Formula, Symmetry, Functional, Electron-phonon resistivity at 300 K [μΩ-cm]
LaW2B6, Immm, ML-r2SCAN meta-GGA, 22.0
orthorhombic Al1 B14 Ga4 Ho3 Ta4, #65, ML-r2SCAN meta-GGA, 20.6
monoclinic P2 Pt8 Y1, #12, ML-r2SCAN meta-GGA, 34.9
hexagonal Al1 Hf2 N1 Rb3 Si2, #191, ML-r2SCAN meta-GGA, 48
Cu3SbS4, P42/mmc, ML-PBEsol + spin-orbit coupling, 72
cubic Al1 Ni2 Sc1, #225, ML-r2SCAN meta-GGA, 13.1
orthorhombic As2 Ba9 Cs1 Cu1 Si1, #38, ML-r2SCAN meta-GGA, 144
tetragonal Mg3 Sc4 Sn1, #99, ML-r2SCAN meta-GGA, 44.3